Values estimated by a neural network for real and hypothetical materials (not calculations).

crystal  theory  remark  electron Schottky barrier [eV]
tetragonal WSi2(001)/trirutile ZnSb2O6(100)  ML-r²SCAN+rVV10 with HSE06 band edges  this method failed a lab check  -0.44
P42/mnm RuO2(101) on P-3m1 MgAl2C2(0001)  ML-r²SCAN+rVV10 with HSE06 band edges  this method failed a lab check  2.21
fcc Au(100)/orthorhombic GeSe(100)  ML-r²SCAN+rVV10 with HSE06 band edges  this method failed a lab check  0.73
cubic V3Ge(100)/orthorhombic Sr2Ta2O7(010)  ML-r²SCAN+rVV10 with HSE06 band edges  this method failed a lab check  0.02
Im-3m Ta(110) on Fm-3m SrSe(100)  ML-r²SCAN+rVV10 with HSE06 band edges  this method failed a lab check  0.19
bcc Nb(110)/hexagonal MoTe2(0001)  ML-r²SCAN+rVV10 with HSE06 band edges  this method failed a lab check  0.43
R-3m Ti8C5(01-12) on Fm-3m BaSe(100)  ML-r²SCAN+rVV10 with HSE06 band edges  this method failed a lab check  0.28
monoclinic TaSe3(10-1)/cubic Cu3TaS4(110)  ML-r²SCAN+rVV10 with HSE06 band edges  this method failed a lab check  2.19